Estimates for ideal, clean interfaces

- Fm-3m NdSe(100) on P63/mmc Ru(10-11): ML-predicted r2SCAN+rVV10 work of separation 2.8 J/m²
- Fm-3m TmN(100) on Fd-3m La2Sn2O7(100): ML-predicted r2SCAN+rVV10 work of separation 1.1 J/m²
- PtSn(10-11)/Ti2C(100) junction: ML-predicted r2SCAN+rVV10 work of separation 3.2 J/m²
- LaRu2(110)/V3B4(001) junction: ML-predicted r2SCAN+rVV10 work of separation 4.8 J/m²
- Ba(110)/Ti-terminated Ti2SC(0001) (211 MAX type) interface: ML-predicted r2SCAN+rVV10 (remark: this method has passed no lab check, and failed one on pairs that react) work of separation 1.7 J/m²
- V8N(100)/ZrTe2(0001) junction: ML-predicted r2SCAN+rVV10 work of separation 1.9 J/m²
- Ag(110)/Cr2AlC(10-10) junction: ML-predicted r2SCAN+rVV10 work of separation 1.7 J/m²
- CsBr(110)/AgGaS2(101) junction: ML-predicted r2SCAN+rVV10 work of separation 0.4 J/m²
- TaSi2(0001)/trigonal SiO2(01-11) junction: ML-predicted r2SCAN+rVV10 (remark: this method failed a lab check: work of separation) work of separation 2 J/m²
- Si(111)/BaCu4S3(010) junction: ML-predicted r2SCAN+rVV10 work of separation 0.7 J/m²
- P4/mmm CoPt(001) on P-31m PbSb2O6(11-20): ML-predicted r2SCAN+rVV10 (remark: this method failed a lab check: work of separation) work of separation 2.5 J/m²
- Cr3C2(101)/BaPdS2(110) junction: ML-predicted r2SCAN+rVV10 (remark: this method failed a lab check: work of separation) work of separation 1.8 J/m²
- Ti4O5(001)/BaNiO3(11-20) junction: ML-predicted r2SCAN+rVV10 (remark: this method failed a lab check: work of separation) work of separation 2.7 J/m²
- P63/mmc InSe(0001) on P42/mnm MgH2(101): ML-predicted r2SCAN+rVV10 work of separation 0.2 J/m²
- Mg3NF3(100)/TaRuSb(100) junction: ML-predicted r2SCAN+rVV10 work of separation 1.5 J/m²
- Ru2Si(100)/Rh2P(110) junction: ML-predicted r2SCAN+rVV10 work of separation 3.8 J/m²